Surrogate-model predictions

wurtzite AlN, Ge on the Al sublattice in the first coordination shell of Sn occupying one Al site / ML-estimated HSE06 (remark: shallow levels aren't counted) / +2/0 level, VBM-referenced 3.91 eV
diamond, complex of substitutional F on the C sublattice and Sr in place of one C atom / ML-predicted HSE06 (remark: shallow levels aren't counted) / ε(+2/+1) − E_V 0.73 eV
polar orthorhombic HfO2, first-neighbour pair formed by the Ag-on-Hf substitution and the Ta-on-Hf substitution / ML-estimated HSE06 (remark: shallow levels aren't counted) / ε(-1/-2) referenced to the valence band edge 1.7 eV
alpha-Ge, nearest-neighbor pair of Ti at a Ge site and a Mg_Ge substitution / surrogate HSE06 (remark: shallow levels aren't counted) / transition level above valence band (-1/-2) 0.24 eV